Rough figures, taken from calculations and perturbed at random

According to approximate HSE06, N on O's site next to Sr on Hf's site in HfO2 (space group Pca21) has a transition level above valence band (+1/0) of 1.65 eV.